crystal  theory  remark  predicted Tauc gap [eV]
amorphous 73.5SiO2·18.4BaO·8.1La2O3  ML-r²SCAN with HSE06's shift  a learned potential made the glass; this method failed a lab check  6.47
amorphous In21Sb13Te24Se42  ML-r²SCAN with HSE06's shift  a learned potential made the glass; this method failed a lab check  1.08
amorphous Ge55S39Se6  ML-r²SCAN with HSE06's shift  a learned potential made the glass; this method failed a lab check  0.71
amorphous As56B25Zr19 oxynitride with 47% N  ML-r²SCAN with HSE06's shift  a learned potential made the glass; this method failed a lab check  3.18
amorphous Ge50Sb16Se14S20  ML-r²SCAN with HSE06's shift  a learned potential made the glass; this method failed a lab check  0.49
amorphous In23Te54S23  ML-r²SCAN with HSE06's shift  a learned potential made the glass; this method failed a lab check  0.77
amorphous Te84Zn16 oxide  ML-r²SCAN with HSE06's shift  a learned potential made the glass; this method failed a lab check  3.63
amorphous Si64Al36 oxynitride with 70% N  ML-r²SCAN with HSE06's shift  a learned potential made the glass; this method failed a lab check  4.81
amorphous Si66Ca29B5 oxynitride with 37% N  ML-r²SCAN with HSE06's shift  a learned potential made the glass; this method failed a lab check  5.30
amorphous 25B2O3·48.8SiO2·26.2ZnO  ML-r²SCAN with HSE06's shift  a learned potential made the glass; this method failed a lab check  5.43
amorphous Si0.67La0.19Al0.14O1.38N0.303  ML-r²SCAN with HSE06's shift  a learned potential made the glass; this method failed a lab check  5.51
amorphous As18P30Se52  ML-r²SCAN with HSE06's shift  a learned potential made the glass; this method failed a lab check  1.55
amorphous Si0.52Mg0.37Y0.11O0.787N0.525  ML-r²SCAN with HSE06's shift  a learned potential made the glass; this method failed a lab check  4.83
amorphous Si69Al25Ti6 oxynitride with 52% N  ML-r²SCAN with HSE06's shift  a learned potential made the glass; this method failed a lab check  3.70
amorphous Sb27Te60Se13  ML-r²SCAN with HSE06's shift  a learned potential made the glass; this method failed a lab check  0.60
amorphous 36.2Al2O3·35.4HfO2·17.7Nb2O5·10.8SiO2  ML-r²SCAN with HSE06's shift  a learned potential made the glass; this method failed a lab check  4.46